Predictions of a model fitted to DFT (not simulated directly).

Ti8Re7Si (Pm-3m), rhenium–silicon anti-site defect pair, charge: 0 | ML-r2SCAN | antisite pair formation energy (nearby sites) 0.16 eV
Si4Te3 (R-3m), Si and Te on each other's sites, charge: 0 | ML-r²SCAN+rVV10 | antisite pair formation energy (nearby sites) 0.85 eV
RhNi2S4 (Fd-3m), nickel–rhodium anti-site defect pair, charge: 0 | ML-r2SCAN | antisite pair formation energy (nearby sites) 0.29 eV
HfMg7SnIrAu (C2/m), iridium–tin anti-site defect pair, charge: 0 | ML-r2SCAN | antisite pair formation energy (nearby sites) 0.66 eV
Rh2AgHf (Fm-3m), hafnium–silver anti-site defect pair, charge: 0 | ML-r2SCAN | antisite pair formation energy (nearby sites) 0.70 eV
AlGaO3 (Pnma), Ga and Al on each other's sites, charge: 0 | ML-r2SCAN | antisite pair formation energy (nearby sites) 0.16 eV
AgInW2O8 (P2/c), indium–silver anti-site defect pair, charge: 0 | ML-r2SCAN | antisite pair formation energy (nearby sites) 0.74 eV
Bi4SrTe7 (P3221), Bi and Sr on each other's sites, charge: 0 | ML-r²SCAN+rVV10 | antisite pair formation energy (nearby sites) 0.22 eV
FeNiZr2 (P4/mmm), iron–nickel anti-site defect pair, charge: 0 | ML-r2SCAN | antisite pair formation energy (nearby sites) 0.02 eV
Be2AsN3 (Cmc2_1), nitrogen–arsenic anti-site defect pair, charge: 0 | ML-r2SCAN | antisite pair formation energy (nearby sites) 7.74 eV
Th5Sb3 (P4/nmm), antimony–thorium anti-site defect pair, charge: 0 | ML-r²SCAN+rVV10 | antisite pair formation energy (nearby sites) 2.68 eV
Sc3RuGa3 (C2/m), gallium–ruthenium anti-site defect pair, charge: 0 | ML-r2SCAN | antisite pair formation energy (nearby sites) 0.71 eV
Rb2Si3O7 (R-3m), silicon–rubidium anti-site defect pair, charge: 0 | ML-r2SCAN | antisite pair formation energy (nearby sites) 7.19 eV
MgRh (C2/m), magnesium–rhodium anti-site defect pair, charge: 0 | ML-r2SCAN | antisite pair formation energy (nearby sites) 1.19 eV
MnIrAl2 (I4/mmm), aluminum–iridium anti-site defect pair, charge: 0 | ML-r2SCAN | antisite pair formation energy (nearby sites) 1.57 eV
Y8Ni2Ru (C2/m), nickel–ruthenium anti-site defect pair, charge: 0 | ML-r2SCAN | antisite pair formation energy (nearby sites) 0.02 eV
InGaO3 (R32), Ga and In on each other's sites, charge: 0 | ML-r2SCAN | antisite pair formation energy (nearby sites) 0.31 eV
Cu2F (P-31m), copper–fluorine anti-site defect pair, charge: 0 | ML-r2SCAN | antisite pair formation energy (nearby sites) 1.38 eV
Pd4CuGaP (P4/mmm), gallium–palladium anti-site defect pair, charge: 0 | ML-r2SCAN | antisite pair formation energy (nearby sites) 1.52 eV
RaSb2O6 (P42/nmc), Sb and Ra on each other's sites, charge: 0 | ML-r2SCAN | antisite pair formation energy (nearby sites) 6.48 eV
YNi2B2Se (I4/mmm), boron–nickel anti-site defect pair, charge: 0 | ML-r2SCAN | antisite pair formation energy (nearby sites) 2.23 eV
Ho2Ni2RuO7 (P2_1/c), nickel–ruthenium anti-site defect pair, charge: 0 | ML-r²SCAN+U | antisite pair formation energy (nearby sites) 0.61 eV
C40H24F4N2O8Ru2 (P-1), fluorine–ruthenium anti-site defect pair, charge: 0 | ML-r²SCAN+rVV10 | antisite pair formation energy (nearby sites) 3.13 eV
Pd2GeSi (P2_1/m), silicon–palladium anti-site defect pair, charge: 0 | ML-r2SCAN | antisite pair formation energy (nearby sites) 1.82 eV